Values estimated by a neural network for materials that may not exist (not first-principles results)

We ran ML-r2SCAN with HSE06's shift on amorphous Sn67Hf33 oxide (remark: a learned potential made the glass; this method failed a lab check) and found that its refractive index at 633 nm is 2.06. We ran ML-r2SCAN on Ti₂ReMn [P4/mmm] and found that its magnon bandwidth is 324 meV.